Estimates, from a fitted model

# ML-estimated electron affinity χ [eV]; ML-estimated forbidden gap [electron volts]; ML-estimated α_L [10⁻⁶/K]; ML-estimated heat conductivity [W/(m K)]
RhBr3 is 5.1 1.50 23 2.0
GaAl2P3 is 4.1 2.43 4.1 27
AlEu3SeSNCl5 is 4.0 1.92 16 1.3
BiRbC4N4O4 is 2.4 3.68 21 1.6
HgRbC3O3N3 is 2.6 3.97 24 1.2
Sr10Tm2W3O22 is 1.5 3.66 11 1.4
ZnZr3F14 is 3.0 8.04 9 2.1
Cd0.08Hg0.92S is 4.8 1.31 10 0.70
PdCs is 1.5 1.75 32 1.9
Rb2SeBr6 is 3.6 2.05 41 0.56
Pt0.0067Ir0.6633Se2 is 4.6 0.62 11 3.8
Ni0.78Sn1.22O2 (P63mc) is 3.5 1.60 12 4.7
CH6NWBr3 (Pm-3m, #221) is 3.5 2.19 29 1.2
CsKPbBr4 is 2.1 3.20 36 0.34
BaC3N4H5S is 1.9 3.99 25 1.4